A machine-learned model estimated all of the following values to approximate the stated functional; they are not calculations or measurements. Some random noise has been added.

Q: What is the estimated r2SCAN segregation energy (dopant energy at the best interface site minus that inside the semiconductor) for TiCu2Al (relaxed from COD 1541231) on Si(111) with the Ru interstitial at the interface (remark: an idealized interface)? A: -2.34 eV.
As for substitutional Sb in the interfacial region of TaB2 (AlB2 type)/Si(111) (remark: an idealized interface), the dopant segregation energy (best interface site relative to the semiconductor interior, negative if the interface is preferred) with estimated r2SCAN comes out at about -1.01 eV.
Result for Zr6FeAl2 on Si(001) with Ru at an interstitial site at the interface (remark: an idealized interface), estimated r2SCAN level, best-site segregation energy: -2.4 eV.
Entry for Sn occupying one Si site at the interface between ScRh and Si(001) (remark: an idealized interface): estimated r2SCAN segregation energy = about -0.2 eV.
The estimated r2SCAN prediction for the interface segregation energy (referenced to the dopant inside the semiconductor, negative if the best interface site attracts it) of C occupying one Ge site where Yb (fcc) meets Ge(110) (remark: an idealized interface) is -0.7 eV.
If estimated r2SCAN is used for the Ni/SiGe(110) interface with S occupying one Si site (remark: an idealized interface), the resulting energy of segregation (dopant at the optimal interface site minus dopant in the semiconductor) is -2.2 eV.
For the B interstitial at the Rh (fcc)/Si(001) interface (remark: an idealized interface), the best-site segregation energy expected from estimated r2SCAN is -3.81 eV.
Estimated r2SCAN puts the minimum segregation energy (interface minus semiconductor interior, at the most favourable site) for one Hf atom in an interstitial position sitting between the YIn3 film and the Ge(111) surface (remark: an idealized interface) at about -2.2 eV.
Method: estimated r2SCAN; property: solute segregation energy (energy with the dopant at its preferred interface site less that with it in the semiconductor); structure: the Fe_i defect at the buried interface of Pd-covered Si(001) (remark: an idealized interface); value: -2.2 eV.
For reference, the estimated r2SCAN interfacial segregation energy for Ga on a host lattice site at the plane of contact between RhGa and Si(001) (remark: an idealized interface) is about -0.85 eV.
Estimated r2SCAN predicts the energy of segregation (dopant at the optimal interface site minus dopant in the semiconductor) for a single F interstitial at the interface of Si(001) with an overlayer of Co (remark: an idealized interface) to be about -1.53 eV.
Modelling the O interstitial located at the Ge(001)/ScCu2Ga boundary (remark: an idealized interface) with estimated r2SCAN, one finds that the bulk-to-interface segregation energy is about -2.81 eV.
Estimated r2SCAN puts the segregation energy (dopant energy at the best interface site minus that inside the semiconductor) for interstitial Pt at the interface that Ge(001) forms with NiSi2 (fluorite type) (remark: an idealized interface) at -1.85 eV.
For a substitutional C atom at the plane of contact between Ti5Si3 (Mn5Si3 type) and Ge(110) (remark: an idealized interface), estimated r2SCAN gives the interfacial segregation energy as -1.90 eV.
Method: estimated r2SCAN; property: dopant segregation energy (best interface site relative to the semiconductor interior, negative if the interface is preferred); structure: a single C atom replacing Si at an interface site in the ZrGe2/SiGe(001) stack (remark: an idealized interface); value: 0.4 eV.
The estimated r2SCAN result for the interfacial dopant segregation energy of substitutional C at the interface between amorphous Sc2O3 and Si3Ge(001) (remark: an idealized interface; a learned potential made the glass) is -1.32 eV.
Estimated r2SCAN puts the best-site segregation energy for P on the Si sublattice placed at the Pt3Si-on-SiGe(001) interface (remark: an idealized interface) at -1.0 eV.
